Estimated by a model fitted to DFT

Calculations on Ir(100) (Fm3̄m) covered by Ti₃AlC(110) (Pm3̄m) with ML-r²SCAN+rVV10 yield a work of separation of 6.18 J m-2.

With ML-r²SCAN+rVV10, we obtain for the TiN(001)/ZrC(110) (rock salt structure) interface (remark: this method has passed no lab check, and failed one on pairs that react) a work of separation of 2.58 J m-2.

With ML-r²SCAN+rVV10, we obtain for the Ti(0001)/Ni₂Si(101) (Co2Si structure) interface (remark: this method has passed no lab check, and failed one on pairs that react) a work of separation of 4.69 J m-2.

With ML-r²SCAN+rVV10, we obtain for Pm-3m BaSnO3(100) on Pm-3m KMgH3(100) a work of separation of 1.12 J m-2.

Calculations on R-3c Al2O3(01-12) on P42/mmc PtS(001) with ML-r²SCAN+rVV10 yield a work of separation of 0.6 J m-2.

Calculations on IrSi(101) (Pnma) covered by Nb(100) (Im3̄m) with ML-r²SCAN+rVV10 yield a work of separation of 4.34 J m-2.

With ML-r²SCAN+rVV10, we obtain for InGaAs₂(001) (P4̄m2) [zincblende (100)] covered by PtSb(101̄0) (P6₃/mmc) (remark: this method failed a lab check: work of separation) a work of separation of 0.68 J m-2.

With ML-r²SCAN+rVV10, we obtain for Fm-3m NdSe(100) on R-3c InF3(11-20) (remark: this method failed a lab check: work of separation) a work of separation of 2.48 J m-2.

Calculations on the Al(001)/YOF(0001) (rhombohedral oxyfluoride structure) interface with ML-r²SCAN+rVV10 (remark: this method failed a lab check: a work of adhesion's change between two substrates) yield a work of separation of 0.28 J m-2.

Calculations on P63/mmc K3Bi(10-11) on Pnma Ca2Si(001) with ML-r²SCAN+rVV10 yield a work of separation of 0.6 J m-2.

Calculations on Im-3 IrP3(100) on P4mm BaTiO3(100) with ML-r²SCAN+rVV10 yield a work of separation of 1.14 J m-2.

Calculations on the Cu(111)/CaWO₄(001) (scheelite structure) interface with ML-r²SCAN+rVV10 (remark: this method failed a lab check: a work of adhesion's change between two substrates) yield a work of separation of 0.53 J m-2.

With ML-r²SCAN+rVV10, we obtain for Fm-3m Pt(111) on I4/mmm Y2BiO2(001) a work of separation of 4.03 J m-2.

With ML-r²SCAN+rVV10, we obtain for CdP₂(010) (Pna2₁) covered by TaSe₃(001) (P2₁/m) (remark: this method failed a lab check: work of separation) a work of separation of 0.62 J m-2.

With ML-r²SCAN+rVV10, we obtain for FePt(100) (P4/mmm) covered by ZrGe₂(001) (Cmcm) a work of separation of 3.25 J m-2.

Calculations on P-31c Ti6O(0001) on I-4 Ni3P(101) with ML-r²SCAN+rVV10 yield a work of separation of 4.83 J m-2.